Task: estimate the ML-r2SCAN+U result for VBi2LuO6 (space group R3).
Answer: predicted direct-gap volume deformation potential aV 1.33 eV

Q: What does ML-r2SCAN+U give for CrNdGeO5 (space group Pbam) (remark: 4f levels left out)?
A: The predicted direct-gap volume deformation potential aV is -2.40 eV.

Q: What does ML-r2SCAN+U give for Ti4Cu3Li2K3O12 (space group Cc)?
A: The predicted direct-gap volume deformation potential aV is 0.14 eV.

Task: estimate the ML-r²SCAN result for RuSr3LiBr6 (space group R-3c).
Answer: predicted direct-gap volume deformation potential aV 0.61 eV

Q: What does ML-r²SCAN give for Ag2S2O7 (space group C2/c)?
A: The predicted direct-gap volume deformation potential aV is -0.61 eV.

Q: What does ML-r²SCAN give for Hg3AlLa3As4O7 (space group Pm)?
A: The predicted direct-gap volume deformation potential aV is 0.92 eV.

Q: What does ML-r²SCAN give for MoLi3O3F3 (space group R3)?
A: The predicted direct-gap volume deformation potential aV is -0.64 eV.

Task: estimate the ML-r2SCAN+rVV10 result for Ag8Sc8CaSr7Se24 (space group P4/mmm).
Answer: predicted direct-gap volume deformation potential aV 1.62 eV

Task: estimate the ML-r2SCAN+rVV10 result for C18H16O5S (space group R3).
Answer: predicted direct-gap volume deformation potential aV 0.87 eV

Task: estimate the ML-r2SCAN+U result for CrMgNa2O4 (space group Pc).
Answer: predicted direct-gap volume deformation potential aV -0.52 eV

Task: estimate the ML-r2SCAN+U+rVV10 result for FeCs5S4 (space group P2_1/c).
Answer: predicted direct-gap volume deformation potential aV -0.02 eV

Q: What does ML-r2SCAN+U give for Sr3SbMn2Ti2O12 (space group C2/m)?
A: The predicted direct-gap volume deformation potential aV is 1.87 eV.

Task: estimate the ML-r2SCAN+rVV10 result for AgGdBaS3 (space group Cmcm).
Answer: predicted direct-gap volume deformation potential aV 0.49 eV

Task: estimate the ML-r²SCAN result for RaCu4TiO17P4 (space group P42_12).
Answer: predicted direct-gap volume deformation potential aV -1.10 eV

Q: What does ML-r²SCAN give for Sr3CaPd2O8 (space group Pmn21)?
A: The predicted direct-gap volume deformation potential aV is -0.82 eV.

Task: estimate the ML-r²SCAN result for Al2BaC2 (space group I4/mcm).
Answer: predicted direct-gap volume deformation potential aV 0.47 eV

Q: What does ML-r2SCAN+rVV10 give for C20H10F2Cl2O2 (space group P-1)?
A: The predicted direct-gap volume deformation potential aV is 0.73 eV.

Task: estimate the ML-r2SCAN+rVV10 result for C16H15CdClN2O2S (space group P-1).
Answer: predicted direct-gap volume deformation potential aV 0.98 eV

Task: estimate the ML-r²SCAN result for TiK2Ge3O9 (space group P6_3/m).
Answer: predicted direct-gap volume deformation potential aV -2.94 eV

Q: What does ML-r2SCAN+rVV10 give for Ba5In4Te4S7 (space group Imm2)?
A: The predicted direct-gap volume deformation potential aV is -1.05 eV.

Q: What does ML-r²SCAN give for beta-SnNa?
A: The predicted direct-gap volume deformation potential aV is 0.76 eV.

Task: estimate the ML-r2SCAN+rVV10 result for RbMnAs (space group P4/nmm).
Answer: predicted direct-gap volume deformation potential aV -0.78 eV

Q: What does ML-r²SCAN give for NbZnGdBaO6 (space group P1)?
A: The predicted direct-gap volume deformation potential aV is 0.49 eV.

Task: estimate the ML-r²SCAN result for SnSi3O8 (space group Immm).
Answer: predicted direct-gap volume deformation potential aV -10.34 eV